The (0001) surface of Y2Bi12InIrO24 [R-3] was studied in ML-r²SCAN, where its specific surface energy equals 0.41 J/m2.